1. GaAs/In0.125Al0.375Ga0.5As0.75Sb0.25 heterojunction, (001) orientation, at the in-plane lattice constant of In0.125Al0.875As: ML-HSE06+SOC (remark: this method failed a lab check) barrier height for electrons going from GaAs to In0.125Al0.375Ga0.5As0.75Sb0.25 0.32 eV
2. AlGaSb (Al fraction 0.4375)/CdMgSe (Cd fraction 0.4375) heterojunction, (001) orientation, at the in-plane lattice constant of Al0.5Ga0.5Sb: ML-HSE06+SOC (remark: this method failed a lab check) barrier height for electrons going from Al0.4375Ga0.5625Sb to Cd0.4375Mg0.5625Se -0.55 eV
3. Si0.0625Ge0.9375/Si0.71875Ge0.28125 on Si0.78125Ge0.21875(001): ML-HSE06+SOC (remark: this method failed a lab check) barrier height for electrons going from Si0.0625Ge0.9375 to Si0.71875Ge0.28125 -0.28 eV
4. In0.1875Ga0.8125N/Al0.125Ga0.875N on AlN(0001): ML-HSE06+SOC (remark: this method failed a lab check) barrier height for electrons going from In0.1875Ga0.8125N to Al0.125Ga0.875N 0.74 eV